compound & space group & theory & room-temperature resistivity [μΩ-cm] \\
\hline
KNaHf4Ti2N8 & Amm2 & ML-PBEsol + spin-orbit coupling & 43.4 \\
SrHfAl₃Zn & P6/mmm, hexagonal & ML-PBEsol + spin-orbit coupling & 31.2 \\
La₂GeS & I4₁/amd, tetragonal & ML-r2SCAN & 64 \\
Zn₃Ga & P6₃/mmc, hexagonal & ML-r2SCAN & 7.9 \\
ThRhZn & P6̄2m, hexagonal & ML-PBEsol + spin-orbit coupling & 51 \\
Hf₃In₂AsN₃ & I4̄2d, tetragonal & ML-r2SCAN & 32.0 \\
Ac₃BiN & Pnma, orthorhombic & ML-PBEsol & 105 \\
Ca₈Y₄Zn₉Ag₃ & Cm, monoclinic & ML-PBEsol + spin-orbit coupling & 80 \\
La₆SbS₅ & C2/m, monoclinic & ML-r2SCAN & 32.4 \\
Ba₂Pt & R3̄m, rhombohedral & ML-r2SCAN & 24.7 \\
NiAsTe & C2/m, monoclinic & ML-r2SCAN & 31.5 \\
SiB₁₄Pd₇Rh₂ & I4₁/amd, tetragonal & ML-r2SCAN & 29.8 \\
Ho₂Sc₃Te₆ & C2/m, monoclinic & ML-r2SCAN & 45.6 \\
SrAg₄Cd₂ & I4/mmm, tetragonal & ML-r2SCAN & 11.7 \\
CaAuBi & F4̄3m, cubic & ML-r2SCAN & 34.9 \\
Lu₃PuNp₂S₆ & R3̄m, rhombohedral & ML-r2SCAN & 65 \\
KRhGa₂ & P4/nmm, tetragonal & ML-PBEsol + spin-orbit coupling & 30.8 \\
TbGa₄FeIr₄ & R3̄, rhombohedral & ML-PBEsol & 68 \\
TbHg₂Hf & Pnnm, orthorhombic & ML-r2SCAN & 47 \\
La₂Al₃PRh₈ & P3, trigonal & ML-r2SCAN & 61 \\
Zr3TaN4 & R-3m & ML-r2SCAN & 23.0 \\
Sc₅Si₄Te & I4/m, tetragonal & ML-r2SCAN & 29.3 \\
yttrium(III) phosphide & Fm3̄m, cubic & ML-r2SCAN & 27.8 \\
RuAu3Ni16Al4 & P3m1 & ML-PBEsol & 18.4 \\
ScTl₃ & Pm3̄m, cubic & ML-r2SCAN & 23.3 \\
Ba6AgO2 & Aem2 & ML-PBEsol & 103 \\
UIr₂As & Fm3̄m, cubic & ML-r2SCAN & 88 \\
DyCuZnAl₂ & I4mm, tetragonal & ML-r2SCAN & 10.3 \\
Zr₃OSc & C2/m, monoclinic & ML-r2SCAN & 103 \\
ZrNi₄In & F4̄3m, cubic & ML-r2SCAN & 41.9 \\
CsTi₃Zn₅FeCo₃ & F4̄3m, cubic & ML-r2SCAN & 70 \\
Rb₂Ca₃ & P4/mmm, tetragonal & ML-r2SCAN & 23.9 \\